Approximate values from a learned model (not simulated directly).

Fd-3m Ge(110) on Fd-3m ZnGa2O4(100) was studied in ML-r²SCAN+rVV10 with HSE06 band edges, where its band offset CBM(Ge) − CBM(ZnGa2O4) equals 0.04 eV.